Estimates, from a fitted model

For each compound: ML-estimated fundamental gap [electronvolts]; ML-estimated formation energy [eV per atom]; ML-estimated Debye temperature [kelvins]; ML-estimated coefficient of thermal conductivity [W/(m K)]
Cu2GeS0.7Se2.3 1.1 -0.31 259 1.29
Al0.9Ga0.1P 2.5 -0.77 512 24.5
LiIn5Br4O18 4.2 -0.82 280 1.69
NdAsO3 3.6 -2.72 363 2.27
Rh(MoO4)Cl 1.8 -1.47 282 2.96
Sc0.16Ga0.84N 3.5 -0.91 586 14.9
NaGa3S5 3.5 -1.05 264 2.08
K2Hf3Fe2O10 2.3 -2.87 430 3.74
Pr6Mg3SiSn2S16 2.2 -1.76 290 0.85
CaPtCl4 2.4 -1.58 161 1.40
KYHgSe3 2.4 -1.38 175 0.82
Cs4ZrSe4 3.0 -1.54 117 0.52
Mg2NBr 3.7 -1.28 454 4.70
FeBi2I2O11 2.2 -0.86 309 1.85
Na4MgGe2Se5.99Be0.01 2.5 -1.04 218 0.71
Cu7Ge0.92Sn0.08Se5I 1.3 -0.26 221 0.95
Cu3PbSiO7 1.9 -1.40 367 2.95
Li2Zn0.9Cd0.1GeS4 3.2 -1.05 342 3.60
K10YCl3O13 4.9 -1.52 274 0.97
Sn0.5Ge0.5Se 1.0 -0.38 196 0.97
Cu1.67Ag0.33ZnSnS4 1.5 -0.57 294 2.37
Cd0.93Cu0.07O 2.3 -1.26 321 4.64
PrSc0.9Yb0.1O3 4.7 -3.88 503 2.97
Zn0.992Ni0.008S 3.7 -1.05 339 16.2